# Learned estimates of DFT results for materials that may not exist

| compound | symmetry | system | method | remark | result |
|---|---|---|---|---|---|
| BaSc2Ge3O10 | P21/m | - | ML-r²SCAN | - | effective mass (holes) 6.8 m_e |
| LiK2Sb17S27 | No. 2 | - | ML-r²SCAN | without LO-TO splitting | maximum zone-center phonon frequency (no LO-TO splitting) 372 cm-1 |
| amorphous SiO2/HfO2 interface modified by an oxide layer of 75 at.% B and 25 at.% Ba on a cation basis | - | - | ML-r²SCAN | a learned potential made the glass; this method failed a lab check; the HfO2 is largely crystalline | Vth shift -0.684 V |
| In3Al3Si2As10 | No. 12 | migration of the aluminum interstitial, ion charge: 3, path: the easiest | ML-HSE06 on a learned potential's paths | - | Em 0.85 eV |
| Ba9Y2Ti12O36 | Cm | - | ML-r²SCAN | - | static dielectric constant κ 66 |
| Sn3Tl6Pa2SrSe12 | No. 12 | - | ML-HSE | - | predicted E_gap 1.44 eV |
| hexagonal Mo2GaC(10-10)/hexagonal BN(0001) stack | - | - | ML-r²SCAN+rVV10 with HSE06 band edges | this method failed a lab check | electron barrier height 2.45 eV |
| CuRuSr2 | No. 136 | - | ML-HSE | - | predicted E_gap 0.00 eV |
| TaTi2HfN4 | No. 12 | - | ML-r²SCAN | - | αV/3 at 300 K 7.2 10⁻⁶/K |
| Zn2GeSiP4 | No. 82 | temperature: 300 | ML-r²SCAN | - | direction-averaged phonon thermal conductivity of the isotopically pure crystal at 300 K from the Boltzmann transport equation with r2SCAN 34 W/mK |
| GaSb/In0.4375Al0.5Ga0.0625As0.25Sb0.75 on GaSb(001) | - | - | ML-HSE06 + spin-orbit coupling | this method failed a lab check | CBO (In0.4375Al0.5Ga0.0625As0.25Sb0.75 − GaSb) 0.11 eV |
| Si | Im-3m | dilute Ni solute | ML-r²SCAN | - | impurity solution energy relative to its pure element -0.23 eV |
| tetragonal InGaSb2(100) [zincblende (110)] with a hexagonal AcCl3(10-10) overlayer | - | - | ML-r²SCAN+rVV10 | this method failed a lab check | work of separation (WoS) 0.27 J/m2 |
| GdAgS2O8 | No. 119 | - | ML-r²SCAN | - | effective mass (holes) 5.1 m_e |
| La5BaSi3 | No. 63 | - | ML-r²SCAN | - | ΔEf -0.54 eV/atom |
| W3Sn | Pm-3n | (100) surface | ML-r²SCAN | - | electron work function 4.37 eV |
| Ni4Ti3O10 | C2/c | - | ML-HSE | - | ΔEf -2.30 eV/atom |
| RhNi4 | P2/m | (100) surface | ML-r²SCAN | - | surface energy per unit area 2.33 J/m2 |
| a-Bi21.5Al19.9O51.6N7 | - | - | ML-r²SCAN+rVV10 | a learned potential made the glass | formation energy relative to the pure elements -2.07 eV/atom |
| CsRbGd2Se4 | P-6m2 | - | ML-r²SCAN+rVV10 | - | effective mass (holes) 1.07 m_e |
| fcc Cu(111) with a cubic SrPd2(111) overlayer, lattice match 2 | - | - | ML-r²SCAN+rVV10 | this method failed a lab check | work of separation (WoS) 2.20 J/m2 |
| Sn2P2O6(100) surface | No. 14 | from the bulk band edges | ML-r²SCAN+rVV10 | - | ionization potential 5.88 eV |
| MgSe/Al0.5In0.5As heterostructure, pseudomorphic on Hg0.3125Zn0.6875Se(110) | - | - | ML-HSE06 + spin-orbit coupling | this method failed a lab check | VBO (MgSe − In0.5Al0.5As) -1.72 eV |
| NbAgP2S6 in bilayer form | - | - | ML-r²SCAN+rVV10 | this method failed a lab check | reversible work of separation per unit interface area 0.254 J/m2 |